ML estimates for possibly hypothetical materials

At the ML-DFT-r2SCAN level, ZnMnAl4Se8 (space group C2, No. 5) shows an elastic stiffness constant C44 of 35 GPa.
At the ML-DFT-r2SCAN level, Ir4Al (space group I4/m, No. 87) shows an elastic stiffness constant C44 of 198 GPa.
At the ML-DFT-r2SCAN level, Hf2MgFe4Sb3 (space group P-4m2, No. 115) shows an elastic stiffness constant C44 of 40 GPa.
At the ML-DFT-r2SCAN level, Cu2NbIn (space group Fm-3m) shows an elastic stiffness constant C44 of 92 GPa.
According to ML-DFT-r2SCAN, Y2Co3Ga9 (space group Pm-3n) has an elastic stiffness constant C44 of 74 GPa.
According to ML-DFT-r2SCAN, Ba2Au4GaAl3 (space group P-4m2, No. 115) has an elastic stiffness constant C44 of 28 GPa.
At the ML-DFT-r2SCAN level, Sr3PdTe2O9 (space group P-3m1) shows an elastic stiffness constant C44 of 56 GPa.
At the ML-r2SCAN+U level, CoBiF6 (space group P-1, No. 2) shows an elastic stiffness constant C44 of 32 GPa.
At the ML-DFT-r2SCAN level, Zr3NbRh2 (space group P4/mmm) shows an elastic stiffness constant C44 of 51 GPa.
At the ML-r2SCAN+U level, Mg2NiIrO6 (space group P2_1/c, No. 14) shows an elastic stiffness constant C44 of 80 GPa.
According to ML-DFT-r2SCAN, Pa3NiBi5 (space group P6_3/mcm, No. 193) has an elastic stiffness constant C44 of 31 GPa.
At the ML-DFT-r2SCAN level, BaYMg4 (space group F-43m, No. 216) shows an elastic stiffness constant C44 of 21 GPa.
According to ML-r2SCAN+U, Ca4BiSbAu2O10 (space group Pnma, No. 62) has an elastic stiffness constant C44 of 33 GPa.
At the ML-DFT-r2SCAN level, CeMn8In7Fe6 (space group F-43m, No. 216) shows an elastic stiffness constant C44 of 45 GPa.
At the ML-r2SCAN+rVV10 level, Y5Si2Ge2 (space group Cmce, No. 64) shows an elastic stiffness constant C44 of 45 GPa.
At the ML-DFT-r2SCAN level, Nb2Sc3Si4 (space group P2_1/c, No. 14) shows an elastic stiffness constant C44 of 93 GPa.
According to ML-DFT-r2SCAN, Pt9ZnAl2 (space group P4/mmm, No. 123) has an elastic stiffness constant C44 of 114 GPa.
At the ML-r2SCAN+rVV10 level, Ca6SbAs2I3 (space group C2/m, No. 12) shows an elastic stiffness constant C44 of 22 GPa.
According to ML-DFT-r2SCAN, CaSmHgSe3Cl (space group P4/nmm, No. 129) has an elastic stiffness constant C44 of 16 GPa.
According to ML-DFT-r2SCAN, Zr2Hf3Al2 (space group Cmmm, No. 65) has an elastic stiffness constant C44 of 79 GPa.
At the ML-DFT-r2SCAN level, Y2PtAl3 (space group Cm, No. 8) shows an elastic stiffness constant C44 of 64 GPa.
At the ML-r2SCAN+rVV10 level, WMgTe5 (space group Cmcm, No. 63) shows an elastic stiffness constant C44 of 8 GPa.
At the ML-DFT-r2SCAN level, Cr8TeRh4S3 (space group Fm-3m, No. 225) shows an elastic stiffness constant C44 of 56 GPa.
According to ML-DFT-r2SCAN, Sc2Pt(CN)4Br2 (space group P21/c) has an elastic stiffness constant C44 of 11 GPa.